Au1 Mg1 O3 Y1 (space group R-3m, rhombohedral) / ML-r²SCAN shifted to the HSE06 gap / Abbe number 16.4
In2 S2 Se2 Sr1 (space group Cccm, orthorhombic) / ML-r²SCAN+rVV10 shifted to the HSE06 gap / Abbe number 11.5
ordered K<sub>0.5</sub>Rb<sub>0.5</sub>YbCl<sub>2</sub>O<sub>7</sub> (space group P1, triclinic) / ML-r²SCAN shifted to the HSE06 gap / Abbe number 53.0
MoSO3 (space group P21/m) / ML-r²SCAN shifted to the HSE06 gap + spin-orbit coupling / Abbe number 12.8
Ba4 O9 Sb2 (space group P2<sub>1</sub>/c, monoclinic) / ML-r²SCAN shifted to the HSE06 gap / Abbe number 39.4
Ag3 H16 N10 Y10 Zn1 (space group P-1, triclinic) / ML-r²SCAN+rVV10 shifted to the HSE06 gap / Abbe number 11.5
C<sub>2</sub>H<sub>6</sub>PdO<sub>6</sub> (space group P2<sub>1</sub>/c, monoclinic) / ML-r²SCAN+U+rVV10 shifted to the HSE06 gap / Abbe number 34.1
S4 Tm1 V1 (space group P-1, triclinic) / ML-r²SCAN+rVV10 shifted to the HSE06 gap / Abbe number 6.9
K2TeCl2F4 (space group I4/mmm) / ML-r²SCAN shifted to the HSE06 gap / Abbe number 16.8
O12 Rb2 Si1 Te3 (space group R-3m, rhombohedral) / ML-r²SCAN shifted to the HSE06 gap / Abbe number 30.6
Fe4 Ni1 O11 Ti2 (space group C2/c, monoclinic) / ML-r²SCAN+U shifted to the HSE06 gap / Abbe number 13.7
C<sub>10</sub>H<sub>8</sub>Cl<sub>2</sub>As<sub>2</sub>O<sub>2</sub>Ge (space group P-1, triclinic) / ML-r²SCAN+rVV10 shifted to the HSE06 gap / Abbe number 17.5
Cr3 F12 Li1 Mn1 Si1 (space group P-1, triclinic) / ML-r²SCAN+U shifted to the HSE06 gap / Abbe number 44.1
sodium yttrium double carbonate (NaY(CO<sub>3</sub>)<sub>2</sub>) (space group C2/c, monoclinic) / ML-r²SCAN shifted to the HSE06 gap / Abbe number 60.4
Au4 H9 N4 Sb1 (space group P6<sub>3</sub>/mmc, hexagonal) / ML-r²SCAN+rVV10 shifted to the HSE06 gap / Abbe number 8.0
SrMgCo2F8 (space group P2/m) / ML-r²SCAN+U shifted to the HSE06 gap / Abbe number 80
ordered Ba<sub>0.75</sub>Sr<sub>2.25</sub>LaBiO<sub>6</sub> (space group Cc, monoclinic) / ML-r²SCAN+rVV10 shifted to the HSE06 gap / Abbe number 20.8
Al1 Ca2 O5 Sc1 (space group Cmc2<sub>1</sub>, orthorhombic) / ML-r²SCAN shifted to the HSE06 gap / Abbe number 48.3
Br2 C1 Ca1 Eu1 N2 (space group Cm, monoclinic) / ML-r²SCAN shifted to the HSE06 gap / Abbe number 20.1
Nb2 O8 Rb1 Ta1 (space group P2/c, monoclinic) / ML-r²SCAN+rVV10 shifted to the HSE06 gap / Abbe number 27.6
Ce1 F2 I1 (space group Cmcm, orthorhombic) / ML-r²SCAN+U shifted to the HSE06 gap / Abbe number 35.4
CH<sub>6</sub>GeI<sub>3</sub>N<sub>3</sub> (space group P2<sub>1</sub>/c, monoclinic) / ML-r²SCAN+rVV10 shifted to the HSE06 gap / Abbe number 12.6
Ce1 Cl6 In1 Na1 (space group P-31c, trigonal) / ML-r²SCAN+U shifted to the HSE06 gap / Abbe number 6.8
Ag1 B1 Ge1 O4 (space group I-4, tetragonal) / ML-r²SCAN shifted to the HSE06 gap / Abbe number 49.2
C<sub>6</sub>H<sub>4</sub>BrN<sub>3</sub> (space group P2<sub>1</sub>/c, monoclinic) / ML-r²SCAN+rVV10 shifted to the HSE06 gap / Abbe number 18.0
C<sub>16</sub>H<sub>40</sub>Cl<sub>6</sub>Mg<sub>4</sub>O<sub>5</sub> (space group I-4, tetragonal) / ML-r²SCAN+rVV10 shifted to the HSE06 gap / Abbe number 62.1
AcMn4Tl9SbO18 (space group P312) / ML-r²SCAN+U shifted to the HSE06 gap / Abbe number 10.2
As1 Ga1 N4 Zn2 (space group I-42m, tetragonal) / ML-r²SCAN shifted to the HSE06 gap / Abbe number 18.3
Al2 N3 Na1 Zn1 (space group P2<sub>1</sub>/c, monoclinic) / ML-r²SCAN shifted to the HSE06 gap / Abbe number 23.9
Bi1 Br3 Cl3 K1 Na2 (space group I-4m2, tetragonal) / ML-r²SCAN+rVV10 shifted to the HSE06 gap / Abbe number 17.0
Cu1 I6 Li2 Y1 (space group Pmn2<sub>1</sub>, orthorhombic) / ML-r²SCAN+rVV10 shifted to the HSE06 gap / Abbe number 17.3
Ga6 O4 S15 Sr12 Te2 (space group P4/mbm, tetragonal) / ML-r²SCAN+rVV10 shifted to the HSE06 gap / Abbe number 15.7